# Output of a DFT surrogate for possibly hypothetical materials (not simulated directly)

Q: What does ML-DFT-PBEsol give for CaHf2TaN6O2 [P-1, #2]?
A: The shear modulus G is 63 GPa.

Task: estimate the ML-DFT (r2SCAN) result for Sc2SnSe4 [P63cm].
Answer: shear modulus G 20.9 GPa

Q: What does ML-r²SCAN+rVV10 give for SnP2Te4 [C2/m, #12]?
A: The shear modulus G is 14.4 GPa.

Q: What does ML-DFT-PBEsol give for TaPd5Te2 [I4/mmm, #139]?
A: The shear modulus G is 29.1 GPa.